Estimated by a model fitted to DFT

ML-predicted HSE06 gives an In_Ga substitution beside Cd replacing a Ga atom in zinc-blende GaAs [F-43m] a reaction energy gain for Cd_Ga(-1) + In_Ga(0) → Cd_Ga–In_Ga(-1) of -0.03 eV.
estimated HSE06 gives N on the O sublattice adjacent to substitutional Fe on the Hf site in polar orthorhombic HfO2 a binding energy, neutral complex from neutral partners of 1.34 eV.
ML-HSE06 predicts that Cu on the Mo sublattice in the first coordination shell of substitutional P on the S site in bulk 2H-MoS2 has a stabilization energy of the pair in Cu_Mo(-1) + P_S(-1) → Cu_Mo–P_S(-2) of 0.43 eV.
ML-estimated HSE06 predicts that the 1NN complex of the Be interstitial with the C-on-Si substitution in α-quartz SiO2 has a binding energy (positive if they attract) (Fermi level at the valence band's top) of 0.15 eV.
ML-estimated HSE06 gives a complex of B at a site normally held by Al and Ge at a site normally held by Al at nearest-neighbour separation in α-Al2O3 a binding energy (positive if they attract) (B_Al(0) + Ge_Al(-1) → B_Al–Ge_Al(-1)) of 0.68 eV.
surrogate HSE06 gives Cu on C's site next to interstitial C in C [Fd-3m] a binding energy with pair and constituents neutral of 5.16 eV.
ML-predicted HSE06 predicts that the Pd-on-C substitution next to the Al_C substitutional defect in 3C-SiC has a binding energy for E_F pinned at mid-gap of 1.16 eV.
ML-estimated HSE06 predicts that the Mg_Ga-Y_Ga complex in wurtzite GaN has a binding energy (positive if they attract) (Mg_Ga(-1) + Y_Ga(0) → Mg_Ga–Y_Ga(-1)) of 0.01 eV.
ML-estimated HSE06 predicts that the Al_Zr-Cr_i complex in monoclinic ZrO2 has a complex binding energy for total charge 0 of 1 eV.